Output of a DFT surrogate for possibly hypothetical materials (not simulated directly)

Tc impurity in Ru at T = 550 K; ML-DFT-r2SCAN; free energy of segregation to grain boundaries: -0.09 eV
Ga solute in hcp Co at 400 K; ML-DFT-r2SCAN; free energy of segregation to grain boundaries: -0.18 eV
Ti impurity in Rh at T = 750 K; ML-DFT-r2SCAN; free energy of segregation to grain boundaries: -0.15 eV
Pd in Al at 500 K; ML-DFT-r2SCAN; free energy of segregation to grain boundaries: -0.38 eV